Approximate values from a learned model (not simulated directly):

ML-r2SCAN and r2SCAN+rVV10 predicts that MgCdS2 (R3m) has a static permittivity of 7.5. ML-r2SCAN meta-GGA gives CaWS4 (I-4) a static permittivity of 8.9. ML-r2SCAN+U and HSE06 gives Mg2ScWO6 (P1) a static permittivity of 18.0. ML-r2SCAN meta-GGA gives Rb2Pb2Ge2O7 (Pm) a static permittivity of 10.2. ML-r2SCAN meta-GGA gives Ra2MoO3F4 (Cc) a static permittivity of 13.8. ML-HSEsol predicts that MgAl3As3S (Pmn2_1) has a static permittivity of 9.1. ML-r2SCAN meta-GGA gives La4O4Se3 (Cmce) a static permittivity of 23.8. ML-r2SCAN meta-GGA gives Na2LiTl6Bi2SbF18 (C2/c) a static permittivity of 24.1. ML-PBE0 gives CaY2O4 (Cmcm) a static permittivity of 21.5. ML-r2SCAN meta-GGA predicts that CsPSe2 (Cc) has a static permittivity of 6.8. ML-r2SCAN meta-GGA gives rubidium hexafluoroantimonate (RbSbF6) (R-3) a static permittivity of 4.85. ML-r2SCAN meta-GGA gives Cs3RbSiTe4 (Cmm2) a static permittivity of 7.1.